Surrogate-model predictions

4H-SiC, complex of an Au_Si substitution and lutetium in place of one silicon atom | ML-estimated HSE06 | neutral complex dissociation energy 0.6 eV
monoclinic HfO2 (space group P21/c), Zr on Hf's site next to interstitial vanadium (V, which isn't a vacancy) | ML-estimated HSE06 | E_b (Zr(Hf)⁰ + vanadiumᵢ⁰ ⇌ (Zr(Hf)–vanadiumᵢ)⁰, > 0 is attractive) 0.12 eV
monoclinic ZrO2 (space group P21/c), substitutional W on the Zr site as a nearest neighbour of an extra F atom between lattice sites | ML-estimated HSE06 | binding energy in the neutral charge state 2.6 eV
wurtzite GaN, nearest-neighbor pair of a Cr interstitial and an In_Ga substitution | estimated HSE06 | charge-conserving binding energy for In_Ga(0) + Cr_i(+3) → In_Ga–Cr_i(+3) 0.02 eV
theta-Al2O3, complex of the K interstitial and one C atom in place of a host O atom at nearest-neighbour separation | estimated HSE06 | energy gain upon C_O(0) + K_i(+1) → C_O–K_i(+1) 0.3 eV
zinc-blende SiGe, Mg on Si's site next to interstitial Mn, an ordered alloy | surrogate HSE06 | binding energy (positive if they attract) (Mg_Si(-1) + Mn_i(+1) → Mg_Si–Mn_i(0)) 1.51 eV
cubic CaF2, Si in place of one Ca atom beside Ga on the Ca site | ML-HSE06 | binding energy of the pair in charge state +1 1.09 eV
cubic CdTe, Ti-for-Cd substitution paired with interstitial vanadium | ML-HSE06 | binding energy Eb ((Ti_Cd–vanadium_i)^{2+} from Ti_Cd^{+} + vanadium_i^{+}, positive if bound) 0.05 eV
cubic In2O3, Re on In's site next to Si on In's site | ML-estimated HSE06 | binding energy (positive if they attract) (Re_In(+4) + Si_In(+1) → Re_In–Si_In(+5)) -0.5 eV
InGaZnO4 (space group P2/m), Al-on-Zn substitution adjacent to the Al_In substitutional defect, an ordered alloy | ML-HSE06 | binding energy for E_F pinned at the valence band's top -0.08 eV
β-Si3N4, Al_Si-K_i pair | surrogate HSE06 | fixed-charge binding energy for Al_Si(0) + K_i(+1) → Al_Si–K_i(+1) 0.28 eV